Estimated by a model fitted to DFT

- polar orthorhombic HfO2, nearest-neighbour configuration of a single Co interstitial and Be on the Hf sublattice: surrogate HSE06 binding energy (positive if they attract) (Be_Hf(0) + Co_i(+3) → Be_Hf–Co_i(+3)) 2.03 eV
- bixbyite Y2O3, nearest-neighbour configuration of one Ti atom in place of a host Y atom and one O atom in an interstitial position: ML-predicted HSE06 (remark: shallow levels aren't counted) energy of the +1/-1 transition below the conduction band bottom 3.86 eV